Estimates, from a fitted model

Columns: ML-estimated optical dielectric constant; ML-estimated heat conductivity [W/(cm K)]; ML-estimated melting point [K]; ML-estimated bulk modulus B [GPa]; ML-estimated band-gap energy [electron volts]
Al0.86In0.14N | 4.4 0.155 2335 187 4.64
Cu0.04Ba0.96F2 (copper barium fluoride) | 2.1 0.0314 1529 56 5.79
Al0.82Ga0.18P (aluminum gallium phosphide) | 7.6 0.242 2093 88 2.46
rhombohedral Ba2Mg2O22Sc12 (R-3m) | 4.0 0.0386 2262 159 5.42
NiS1.84Se0.16 | 10 0.0413 1184 89 0.43
CrBi2Br2O11 | 4.5 0.0107 760 43.0 2.68
Sr3W2S9 (strontium tungsten sulfide) | 5.6 0.0112 1285 32.8 2.18
GdCuCl5 (gadolinium copper chloride) | 3.6 0.0120 760 26.7 2.64